Approximate values from a learned model for possibly hypothetical materials (not calculations)

We ran ML-r²SCAN+rVV10 on a-IrSiN (atomic ratio Ir:Si:N = 66:10:24, ρ = 2.272 g/cm³) (remark: a learned potential made the glass) and found that its elastic modulus (E) is 170 GPa. When a-Ta$_{0.51}$Si$_{0.36}$Zr$_{0.08}$Ti$_{0.05}$O$_{2.25}$ is calculated with ML-r²SCAN+rVV10 (remark: a learned potential made the glass), the elastic modulus (E) is 79 GPa. We ran ML-r²SCAN+rVV10 on a-Si32.6Al7.2O28.9N31.3 (remark: a learned potential made the glass) and found that its elastic modulus (E) is 174 GPa. When a-La16.5Ti13Ta5.6O64.9 is calculated with ML-r²SCAN+rVV10 (remark: a learned potential made the glass), the elastic modulus (E) is 92 GPa. When amorphous Ti41Hf35Nb22Al2 is calculated with ML-r2SCAN meta-GGA (remark: a learned potential made the glass; the modulus is about 15% above a fully relaxed glass's), the elastic modulus (E) is 85 GPa. When amorphous Si57N33Zr10 oxide is calculated with ML-r²SCAN+rVV10 (remark: a learned potential made the glass), the elastic modulus (E) is 65 GPa. When a-W15Al10.3Nb4.1O70.6 is calculated with ML-r²SCAN+rVV10 (remark: a learned potential made the glass), the elastic modulus (E) is 49 GPa. We ran ML-r²SCAN+rVV10 on a-Sn21.6Mg12.9Pb4.7O60.8 (remark: a learned potential made the glass) and found that its elastic modulus (E) is 108 GPa. When a-Sn25Ga5.1Si4.1O65.8 is calculated with ML-r²SCAN+rVV10 (remark: a learned potential made the glass), the elastic modulus (E) is 118 GPa. When a-Sn$_{0.44}$In$_{0.37}$Ga$_{0.13}$Al$_{0.06}$O$_{1.72}$ is calculated with ML-r²SCAN+rVV10 (remark: a learned potential made the glass), the elastic modulus (E) is 121 GPa. When a-Ga19.9Nb11La4.6O64.4 is calculated with ML-r²SCAN+rVV10 (remark: a learned potential made the glass), the elastic modulus (E) is 87 GPa. When a-Nb14Ta10.8Zr4.4O70.8 is calculated with ML-r²SCAN+rVV10 (remark: a learned potential made the glass), the elastic modulus (E) is 81 GPa. When a-Al25.3Si8.3Ca5.9O60.5 is calculated with ML-r²SCAN+rVV10 (remark: a learned potential made the glass), the elastic modulus (E) is 108 GPa. When a-Mg16.3Ta11.2B11.2O61.2 is calculated with ML-r²SCAN+rVV10 (remark: a learned potential made the glass), the elastic modulus (E) is 96 GPa. When a-Ti12.3Nb12.7Ba9.3O65.7 is calculated with ML-r²SCAN+rVV10 (remark: a learned potential made the glass), the elastic modulus (E) is 68 GPa. When amorphous C42H58 at 1.626 g/cm³ is calculated with ML-r²SCAN+rVV10 (remark: a learned potential made the glass), the elastic modulus (E) is 64 GPa. When amorphous ScTaSiP alloy (atomic ratio Sc:Ta:Si:P = 63:9:9:19) is calculated with ML-r2SCAN meta-GGA (remark: a learned potential made the glass; the modulus is about 15% above a fully relaxed glass's), the elastic modulus (E) is 95 GPa. We ran ML-r²SCAN+rVV10 on amorphous Pb34Te66 (remark: a learned potential made the glass) and found that its elastic modulus (E) is 22 GPa. We ran ML-r²SCAN+rVV10 on a-GeSbTeS (atomic ratio Ge:Sb:Te:S = 19:40:22:19) (remark: a learned potential made the glass) and found that its elastic modulus (E) is 27 GPa. When amorphous Ti71P29 oxide is calculated with ML-r²SCAN+rVV10 (remark: a learned potential made the glass), the elastic modulus (E) is 86 GPa. We ran ML-r²SCAN+rVV10 on amorphous Si26S43Se16Te15 (remark: a learned potential made the glass) and found that its elastic modulus (E) is 13 GPa. When a-GeAsTeS (atomic ratio Ge:As:Te:S = 53:9:18:20) is calculated with ML-r²SCAN+rVV10 (remark: a learned potential made the glass), the elastic modulus (E) is 39 GPa. When amorphous Zn64Zr36 oxide is calculated with ML-r²SCAN+rVV10 (remark: a learned potential made the glass), the elastic modulus (E) is 108 GPa. When a-Hf20.1Si9.5Sc4.4O65.9 is calculated with ML-r²SCAN+rVV10 (remark: a learned potential made the glass), the elastic modulus (E) is 119 GPa. We ran ML-r2SCAN meta-GGA on amorphous NbZrTa alloy (atomic ratio Nb:Zr:Ta = 40:38:22) (remark: a learned potential made the glass; the modulus is about 15% above a fully relaxed glass's) and found that its elastic modulus (E) is 80 GPa. We ran ML-r²SCAN+rVV10 on amorphous La86Zr14 oxide (remark: a learned potential made the glass) and found that its elastic modulus (E) is 83 GPa. We ran ML-r²SCAN+rVV10 on amorphous Si51Zr20Al16P13 oxide (remark: a learned potential made the glass) and found that its elastic modulus (E) is 72 GPa. We ran ML-r²SCAN+rVV10 on a-C:H (76 at.% C and 24 at.% H, ρ = 2.280 g/cm³) (remark: a learned potential made the glass) and found that its elastic modulus (E) is 279 GPa. When a-PbGeS (atomic ratio Pb:Ge:S = 25:51:24) is calculated with ML-r²SCAN+rVV10 (remark: a learned potential made the glass), the elastic modulus (E) is 43 GPa. We ran ML-r²SCAN+rVV10 on a-PdFeH (atomic ratio Pd:Fe:H = 53:28:19, ρ = 2.066 g/cm³) (remark: a learned potential made the glass) and found that its elastic modulus (E) is 98 GPa. We ran ML-r²SCAN+rVV10 on amorphous Si85Na15 oxynitride with 22% N (remark: a learned potential made the glass) and found that its elastic modulus (E) is 87 GPa. We ran ML-r²SCAN+rVV10 on amorphous In57Zn36Ti7 oxide (remark: a learned potential made the glass) and found that its elastic modulus (E) is 104 GPa.